ML-r2SCAN+rVV10 predicts that the (101) surface of Mg3As2 (P42/nmc) has an IP of 4.37 eV.